A fitted model's guesses for possibly hypothetical materials (not calculations):

With ML-HSE06, we obtain for Cl on O's site in RbScZr2O6 in P-31m (remark: further charges may be stable) a (-1/0) CTL above the VBM of 5.35 eV.

With ML-HSE06, we obtain for cubic B2HgSe4 in Fd-3m a predicted band gap of 1.42 eV.

With ML-HSE06, we obtain for a Ba antisite on the Y site (BaY) in tetragonal Ba2O5Y2 in P4/mmm (remark: further charges may be stable) a (0/+1) CTL above the VBM of 0.43 eV.

With ML-r2SCAN, we obtain for the interface between crystalline CuTc and Al2O3 (remark: a learned potential made the glass) an ideal work of separation with unrelaxed surfaces of 1.52 J m-2.

Calculations on KCeSe4 in P4/nbm with ML-HSE06 yield a high-frequency relative permittivity of 5.83.

Calculations on monolayer MoSe2 in contact with Ti(10-11) with ML-r2SCAN+rVV10 yield a work of separation without relaxation of 2.52 J m-2.

With ML-r2SCAN, we obtain for monoclinic Ca4Pd4Si3 in C2/c a bare plasma frequency ωpl of 2.49 eV.

With ML-r2SCAN, we obtain for the (001) facet of monoclinic HfLiO3 in C2/m an ionisation energy of 5.92 eV.